Machine-learning estimates, not calculations

1. 4H-SiC, S in place of one C atom paired with a Cu atom at an interstitial site: ML-predicted HSE06 binding energy for all-neutral constituents 1.31 eV